| crystal | symmetry | system | method | remark | result |
|---|---|---|---|---|---|
| ZrTiS6 | Pm | (120) surface | an ML model of the study of adsorption in HSE06+D4 (starting from r2SCAN's structures) | - | energy change on hydrogen adsorption using the HSE06 hybrid functional with Grimme's D4 dispersion 0.2 eV |
| Ba$_{8}$Pd$_{5}$Pt intermetallic | I$\bar{4}$, tetragonal | (211) surface | ML-DFT-r2SCAN | - | work function Φ 2.3 eV |
| tungsten nitride (W$_{2}$N) | P6$_{3}$/mmc, hexagonal | - | ML-DFT-r2SCAN | - | rigidity modulus 148 GPa |
| CaLaPS$_{6}$Si | R3, rhombohedral | Va$_{\mathrm{P}}$, in the growth regime where the defect forms most readily | ML-r2SCAN+rVV10 with HSE06 band edges | further charges may be stable | defect formation energy at mid-gap 1.6 eV |
| indium copper germanide (In$_{3}$Cu$_{18}$Ge$_{5}$) | R32, rhombohedral | - | ML-DFT-r2SCAN | - | resistivity ρ at 300 K 18 uOhm cm |
| Ag2S2O7 | Pc | (111) surface, from the bulk band edges | ML-DFT-r2SCAN | - | E$_{vac}$ − E$_{VBM}$ 7.1 eV |
| Ni$_{2}$Si on a BeTe (001) substrate | - | - | ML-DFT-r2SCAN | - | interfacial energy per unit area (γ$_{int}$) 1.7 J m-2 |
| NiZn on an InAlP$_{2}$ (001) substrate | - | - | ML-r2SCAN with HSE06 band edges | this method failed a lab check | Schottky barrier to the conduction band 1.1 eV |